Machine-learned estimates follow: all values approximate what the named method would give, and none is a calculation or measurement. Some random noise has been added.

Q: What is the estimated r2SCAN meta-GGA segregation energy for the carbon interstitial placed at the Ta2Ni-on-Si(111) interface (remark: an idealized interface)? A: -2.1 eV.
In the case of gallium substituting for Si at the boundary between Si(001) and a film of Zr5Ge3 (Mn5Si3 type) (remark: an idealized interface), the energy of segregation (dopant at the optimal interface site minus dopant in the semiconductor) from estimated r2SCAN meta-GGA is about -0.99 eV.
Evaluating the dopant segregation energy for the aluminum interstitial at the plane of contact between Pd2Ge and Ge(111) (remark: an idealized interface) with estimated r2SCAN meta-GGA gives -3.6 eV.
Question: For a single vanadium interstitial located at the SiGe(110)/ZrSi2 boundary (remark: an idealized interface), what is the bulk-to-interface segregation energy in estimated r2SCAN meta-GGA? Answer: -2.3 eV.
The estimated r2SCAN meta-GGA value of the segregation energy for one tantalum atom in an interstitial position in the interfacial region of HfN (rock salt)/SiGe(110) (remark: an idealized interface) is -2.9 eV.
For an extra palladium atom between lattice sites at the junction of a-HfO2 and Si3Ge(001) (remark: an idealized interface; a learned potential made the glass), the segregation energy (negative when the best interface site is more stable than a site inside the semiconductor) expected from estimated r2SCAN meta-GGA is -0.9 eV.
The estimated r2SCAN meta-GGA data give the segregation energy (dopant energy at the best interface site minus that inside the semiconductor) for the Ca/SiGe(001) heterointerface hosting one zinc atom in an interstitial position (remark: an idealized interface) as -2.8 eV.
Checked the estimated r2SCAN meta-GGA best-site segregation energy (interface minus semiconductor interior) for an extra palladium atom between lattice sites at the junction of NbC (rock salt) and SiGe(110) (remark: an idealized interface) and got -1.61 eV.
Entry for MoNi4 on Ge(001) with aluminum at a site normally held by Ge at the interface (remark: an idealized interface): estimated r2SCAN meta-GGA segregation energy (dopant energy at the best interface site minus that inside the semiconductor) = about -1.0 eV.
Here the dopant segregation energy for an interstitial carbon atom at the boundary between Ge(110) and a film of Li (remark: an idealized interface) is given by estimated r2SCAN meta-GGA as -2.8 eV.
In estimated r2SCAN meta-GGA, the segregation energy (dopant energy at the best interface site minus that inside the semiconductor) associated with a single carbon interstitial at the boundary between Si(111) and a film of HfNi2Si2 (remark: an idealized interface) is -2.18 eV.
The short answer is that the estimated r2SCAN meta-GGA segregation energy (energy change on moving the dopant from inside the semiconductor to its most stable interface site) for substitutional gallium at the interface of Si(111) with an overlayer of V3Ge (relaxed from COD 1538974) (remark: an idealized interface) is about -1.2 eV.
Estimated solute segregation energy (energy with the dopant at its preferred interface site less that with it in the semiconductor) for the ZrGe2/Ge(111) heterointerface hosting one tantalum atom in an interstitial position (remark: an idealized interface) (estimated r2SCAN meta-GGA): about -2.96 eV.
The segregation energy (dopant energy at the best interface site minus that inside the semiconductor) obtained with estimated r2SCAN meta-GGA for the Os/Si(001) heterointerface hosting the Zr_i defect (remark: an idealized interface) is -2.54 eV.
